# Properties predicted by machine learning for real and hypothetical materials (not calculations)

| Compound | Space group | Functional | Estimated derivative of the smallest direct gap with respect to ln V [eV] |
|---|---|---|---|
| Cd1 Li2 O4 Si1 | P1, No. 1 | ML-r²SCAN | -3.47 |
| Co1 Li2 O18 Pd3 Sr3 | P1, No. 1 | ML-r2SCAN+U | 1.09 |
| cadmium arsenate | Cmce, No. 64 | ML-r2SCAN+U | -3.18 |
| Ba1 Nb1 O6 Rb1 Zr1 | P4/nmm, No. 129 | ML-r²SCAN | -2.13 |
| Bi1 O6 V3 | R3, No. 146 | ML-r2SCAN+U | 1.64 |
| Br1 F6 Ra1 | R-3, No. 148 | ML-r²SCAN | 0.17 |
| Ba1 Ga4 O7 | Pnma, No. 62 | ML-r²SCAN | -1.16 |
| Ba3 Cr1 N4 | Pmn21, No. 31 | ML-r²SCAN | -0.80 |
| beta-zirconium diiodide | - | ML-r2SCAN+rVV10 | 0.06 |
| In13 Lu3 O24 | P-3m1, No. 164 | ML-r²SCAN | -4.28 |
| BaBi2Se4 | Pnma | ML-r2SCAN+rVV10 | -0.31 |
| As3 La1 Mg3 | R-3, No. 148 | ML-r2SCAN+rVV10 | 0.11 |